Estimates, from a fitted model

# ML-estimated total thermal conductivity [W/(cm K)]
GeFe4.2Bi1.8Te10: 0.0107
SrAl2SiTe6: 0.0062
MgGeAs2: 0.084
RbYTe2O8: 0.0262
LaMn2Sb2: 0.0241
SrCr2Se4: 0.0188
Gd2In3Si2Ag3O13: 0.0177
SrAg2SnS4 [I222]: 0.0063
Al2Fe2S2O3: 0.0396
Y(NO3)3: 0.0207
Nb2S6Pd [C2/m]: 0.126
CuAsTe2: 0.0202
Ca2.98Fe0.02Al2Si3O12H0.28: 0.061
Fe3Sb8Pd: 0.0264
HfCoSc: 0.054
Co1.88Mn0.74Fe0.38B0.7Cr0.3O5: 0.0321